Machine-learning estimates for real and hypothetical materials (not simulated directly).

ML-HSE06+D3 gives MgZn8O8(OH)F [#36] a predicted energy band gap of 2.99 eV. ML-DFT-LDA gives Zr6ScCdN3 [P63/mmc] a predicted energy band gap of 0.00 eV. ML-r2SCAN+rVV10 with HSE06 band edges predicts that the Tl(10-10)–1L-BiOCl interface (remark: this method failed a lab check) has an electron barrier height of -0.38 eV. ML-r2SCAN meta-GGA gives amorphous Ti0.34Mo0.12Si0.19B0.35 (remark: a learned potential made the glass) a volumetric mass density of 5.18 g cm⁻³. an ML model of a learned potential predicts that amorphous Si36Ta31Sr27Ti6 oxide has a volumetric mass density of 4.74 g cm⁻³. ML-r2SCAN+rVV10 gives the ZrC(100)–1L-GeS interface an energy per unit area to separate the interface into unrelaxed slabs of 1.03 J/m². ML-r2SCAN+rVV10 gives the Zr(0001)–1L-GaSe interface an energy per unit area to separate the interface into unrelaxed slabs of 4.58 J/m². ML-r2SCAN+rVV10 with HSE06 band edges gives Fm-3m La(100) on P4/nmm Bi2OS2(001) (remark: this method failed a lab check) an electron barrier height of -0.37 eV.